Ag in P63/mmc, #194, dilute Sn impurity | ML-DFT-r2SCAN | solution energy referenced to the solute's elemental chemical potential: 0.04 eV